Estimated by a model fitted to DFT

With ML-r²SCAN+rVV10, we obtain for the interface between Al3Sc(111) and YAlO3(010) (remark: this method failed a lab check: a work of adhesion's change between two substrates) a W_sep of 2.13 J m⁻².

Calculations on an Ag(100)/MnF2(101) stack with ML-r²SCAN+rVV10 (remark: this method failed a lab check: work of separation) yield a W_sep of 0.64 J m⁻².

Calculations on P-4m2 HgCdTe2(001) [zincblende (100)] on Pa-3 MgSe2(100) with ML-r²SCAN+rVV10 yield a W_sep of 0.47 J m⁻².

With ML-r²SCAN+rVV10, we obtain for I4/mcm Mo2B(101) on P63/m Si3N4(10-10) (remark: this method failed a lab check: work of separation) a W_sep of 3.22 J m⁻².

With ML-r²SCAN+rVV10, we obtain for a Hf5Te4(110)/α-W(110) stack a W_sep of 2.5 J m⁻².

With ML-r²SCAN+rVV10, we obtain for R-3m PdCoO2(0001) on R-3m Y2C(0001) a W_sep of 6.38 J m⁻².

Calculations on an Ag3Sn(001)/InGaO3(0001) stack with ML-r²SCAN+rVV10 (remark: this method failed a lab check: work of separation) yield a W_sep of 0.72 J m⁻².

With ML-r²SCAN+rVV10, we obtain for a WN(0001)/Dy(0001) stack a W_sep of 5.35 J m⁻².

With ML-r²SCAN+rVV10, we obtain for a ZnRh2O4(111)/HfS2(0001) stack a W_sep of 0.96 J m⁻².

With ML-r²SCAN+rVV10, we obtain for Pm-3m ScAl3(111) on C2/m As2Te3(100) (remark: this method failed a lab check: work of separation) a W_sep of 1.06 J m⁻².

With ML-r²SCAN+rVV10, we obtain for a Ga(111)/Ti5Te4(100) stack a W_sep of 0.8 J m⁻².

With ML-r²SCAN+rVV10, we obtain for an IrO2(110)/RbAlF4(001) stack (remark: this method failed a lab check: work of separation) a W_sep of 0.2 J m⁻².